ML estimates for materials that may not exist.

With ML-r2SCAN+rVV10, we obtain for Pt4SeS3 (I-42m) (temperature: 300) a mean lattice thermal conductivity with one isotope of each element at 300 K by the Boltzmann equation in r2SCAN of 48 W/(m K). With ML-r2SCAN meta-GGA, we obtain for ordered In0.75Al1.25O3 (Cm) (temperature: 300) a mean lattice thermal conductivity with one isotope of each element at 300 K by the Boltzmann equation in r2SCAN of 8.9 W/(m K). Calculations on Al3MoO6 (R32) with ML-r2SCAN meta-GGA yield a mean lattice thermal conductivity with one isotope of each element at 300 K by the Boltzmann equation in r2SCAN of 22.8 W/(m K). Calculations on Ba2NCl (R-3m) (at 300 K) with ML-r2SCAN meta-GGA yield an isotopically pure lattice thermal conductivity of 1.83 W/(m K).